Machine-learning estimates, not calculations

formula & space group & system & method & result \\
\hline
monoclinic HfZrO4 (HZO) & Pc, #7 & Zn(Hf)–Ti(Hf), ordered mixed crystal & estimated HSE06 & binding energy (positive = bound) for Ti(Hf)⁺ + Zn(Hf)⁺ ⇌ (Ti(Hf)-Zn(Hf))²⁺ 0.33 eV \\
alpha-aluminum oxide & - & H(i)–Sn(Al) & ML-HSE06 & binding energy (positive = bound) for Sn(Al)⁰ + H(i)⁻ ⇌ (Sn(Al)-H(i))⁻ 1.2 eV \\
4H-silicon carbide & - & Na(Si)–Al(Si) & surrogate HSE06 & binding energy (positive = bound) for Al(Si)⁻ + Na(Si)⁻ ⇌ (Al(Si)-Na(Si))²⁻ -0.25 eV \\
ferroelectric orthorhombic hafnia & - & Ni(i)–Ti(Hf) & ML-HSE06 & binding energy (positive = bound) for Ti(Hf)⁰ + Ni(i)⁴⁺ ⇌ (Ti(Hf)-Ni(i))⁴⁺ 0.84 eV \\